Estimates from a network trained on simulations for possibly hypothetical materials (not simulated directly):

ML-DFT (r2SCAN) run on CaNbTc4Sn4 in P31c finished: formation energy = -0.16 eV/atom
ML-r2SCAN+rVV10 run on Ba3Au4As4 in C2/m finished: formation energy = -0.86 eV/atom